Estimates, from a fitted model

# ML-estimated rigidity modulus [GPa]; ML-estimated Debye temperature θ_D [kelvins]; ML-estimated highest optical phonon frequency [cm⁻¹]; ML-estimated atomic volume [Å³]; ML-estimated elastic modulus [gigapascals]
Cs0.04K0.96 (Im-3m) is 0.96 83.2 139 77 2.37
Cu₂IrO₄ is 41.5 324 705 11.0 113
Er0.31La0.69 is 17.0 153 127 35 43.2
Sc6Ni23 is 70 412 319 12.7 193
NbCo is 81 382 285 14.1 230
VMo is 74 404 287 14.6 198
FeAgP₀.₆₂As₀.₃₈ is 46.5 280 381 14.8 123
Pt₀.₉₉As₀.₀₁ is 61 232 191 15.1 158